| formula | space group | method | magnon bandwidth [meV] |
|---|---|---|---|
| CoIn4Cr3TiSc2 | R-3m | ML-r2SCAN | 371 |